Properties predicted by machine learning.

[ML-r2SCAN, quasi-harmonic to first order] VTi₇Sb₃ (space group P3): mean linear thermal expansion at 300 K by r2SCAN = 9.7 10⁻⁶/K
[ML-r2SCAN, quasi-harmonic to first order] KB₄N₄ (space group P6̄m2): mean linear thermal expansion at 300 K by r2SCAN = 8.6 10⁻⁶/K
[ML-r2SCAN+rVV10, quasi-harmonic to first order] C₁₀H₁₈P₂Pb (space group C2/c): mean linear thermal expansion at 300 K by r2SCAN = 24.3 10⁻⁶/K
[ML-r2SCAN meta-GGA] Pt₂Pd₃La (space group P6/mmm): mean linear thermal expansion at 300 K = 10.9 ppm/K